In place of calculations or measurements, all entries below give a machine-learned model's estimate of what the named method would yield. Some random noise has been added.

Using ML-predicted r2SCAN, we find that the segregation energy per atom (most stable interface position minus a position inside the semiconductor) for an interstitial Cl atom at the amorphous Ta0.9Nb0.1O2.5/Si(001) interface (remark: an idealized interface; a learned potential made the glass) is about -2.8 eV.
With ML-predicted r2SCAN, the segregation energy (negative when the best interface site is more stable than a site inside the semiconductor) for the Au_i defect where PtGe meets Si(001) (remark: an idealized interface) is -2.1 eV.
For an interface between Mo and SiGe(001) containing a substitutional Sb atom (remark: an idealized interface), the dopant segregation energy (best interface site relative to the semiconductor interior, negative if the interface is preferred) expected from ML-predicted r2SCAN is -0.9 eV.
Note that the ML-predicted r2SCAN energy of segregation (dopant at the optimal interface site minus dopant in the semiconductor) for Ti at an interstitial site at the interface between MoSi2 and Ge(001) (remark: an idealized interface) is -2.5 eV.
At the ML-predicted r2SCAN level, the minimum segregation energy (interface minus semiconductor interior, at the most favourable site) for the Zn_Ge substitutional defect in the interfacial region of GdSi2/Ge(111) (remark: an idealized interface) is -1.0 eV.
System: Li (bcc) on Ge(111) with one Au atom in an interstitial position at the interface (remark: an idealized interface); functional: ML-predicted r2SCAN; bulk-to-interface transfer energy (dopant energy at the best interface site minus that in the semiconductor): -3.1 eV.
If you need the segregation energy (best interface site versus semiconductor bulk, negative values favour pile-up) for a single W interstitial at the boundary between Si(001) and a film of amorphous Ta0.7Ga0.3O2.2 (remark: an idealized interface; a learned potential made the glass), ML-predicted r2SCAN gives 0.0 eV.
The ML-predicted r2SCAN prediction for the segregation energy (best interface site versus semiconductor bulk, negative values favour pile-up) of an extra Cr atom between lattice sites at the interface between La (fcc) and Si(111) (remark: an idealized interface) is -1.32 eV.
We report the ML-predicted r2SCAN interface segregation energy (referenced to the dopant inside the semiconductor, negative if the best interface site attracts it) for the amorphous Al2Hf2O7/Si(001) interface with B at a site normally held by Si (remark: an idealized interface; a learned potential made the glass) as about -0.2 eV.
With exchange and correlation described by ML-predicted r2SCAN, the segregation energy (negative when the best interface site is more stable than a site inside the semiconductor) for one Zn atom in place of a host Si atom at an interface site in the LaPd3/Si(001) stack (remark: an idealized interface) is -2.5 eV.
The ML-predicted r2SCAN bulk-to-interface segregation energy for an extra H atom between lattice sites where Nb6C5 meets Si(111) (remark: an idealized interface) is -1.1 eV.
What does ML-predicted r2SCAN give for the segregation energy (dopant energy at the best interface site minus that inside the semiconductor) of substitutional Ga placed at the Hf5Ge3-on-Si(111) interface (remark: an idealized interface)? about -0.71 eV.
In the case of a single Fe interstitial at the Ge(001) face beneath a layer of amorphous Tm0.9Zn0.1O1.45 (remark: an idealized interface; a learned potential made the glass), the interfacial segregation energy (energy at the preferred interface site, taking the semiconductor interior as zero) from ML-predicted r2SCAN is -3.9 eV.
What does ML-predicted r2SCAN give for the segregation energy per dopant atom of a single Co interstitial at the Si(001) face beneath a layer of La3In (remark: an idealized interface)? -2.0 eV.
For the bulk-to-interface segregation energy of the W5Si3/Si(111) heterointerface hosting a single Cu interstitial (remark: an idealized interface), ML-predicted r2SCAN yields -1.4 eV.
The ML-predicted r2SCAN number for the segregation energy (final minus initial energy as the dopant leaves the semiconductor interior for the best interface site) of the C-on-Si substitution placed at the amorphous SnO2-on-Si(001) interface (remark: an idealized interface; a learned potential made the glass) is -1.9 eV.
